Estimates for ideal, clean interfaces

Within estimated r²SCAN+rVV10, P63/mcm Sc5Ge3(10-11) on R-3m RbSmS2(10-14) (remark: this method failed a lab check: work of separation) is found to have a work of separation per unit area of 1.34 J m⁻².

Within estimated r²SCAN+rVV10, TaN-terminated ε-TaN-structured TaN(0001) covered by Cd(0001) (remark: this method has passed no lab check, and failed one on pairs that react) is found to have an interface separation energy of 1.23 J m⁻².

Within estimated r²SCAN+rVV10, ReO3(110) covered by Li(110) (remark: this method has passed no lab check, and failed one on pairs that react) is found to have an interface separation energy of 2.55 J m⁻².

Fm-3m Ir2P(100) on Fd-3m ScNi2(100) was studied in estimated r²SCAN+rVV10, where its work of separation per unit area equals 4.69 J m⁻².

Within estimated r²SCAN+rVV10, the cubic HfB12(111)/cubic Ge(111) interface (remark: this method failed a lab check: work of separation) is found to have a work of separation per unit area of 2.3 J m⁻².

Within estimated r²SCAN+rVV10, the orthorhombic YF3(010)/cubic ZnS(110) interface is found to have a work of separation per unit area of 0.28 J m⁻².

Within estimated r²SCAN+rVV10, I4/mcm Cr5B3(001) on P63/mmc Zn(10-10) is found to have a work of separation per unit area of 3.93 J m⁻².

the orthorhombic BaPd(010)/orthorhombic Ta5B6(010) interface was studied in estimated r²SCAN+rVV10, where its work of separation per unit area equals 1.95 J m⁻².

Within estimated r²SCAN+rVV10, the cubic SrCl2(110)/monoclinic Ba3As14(010) interface is found to have a work of separation per unit area of 0.36 J m⁻².

the CsCl-type HoHg(110)/c-BN(110) interface was studied in estimated r²SCAN+rVV10 (remark: this method failed a lab check: work of separation), where its work of separation per unit area equals 1.8 J m⁻².

P-3m1 TiSe2(0001) on Pnma IrSi(010) was studied in estimated r²SCAN+rVV10, where its work of separation per unit area equals 1.27 J m⁻².

Within estimated r²SCAN+rVV10, the cubic ScPt3(100)/rhombohedral NaYS2(10-14) interface (remark: this method failed a lab check: work of separation) is found to have a work of separation per unit area of 1.62 J m⁻².